Neural-network predictions (not calculations):

ML-HSE06 with spin–orbit coupling predicts that a ZnTe/Ga0.75In0.25Sb heterostructure on a (001) ZnTe substrate has an estimated bandgap of ZnTe of 1.98 eV.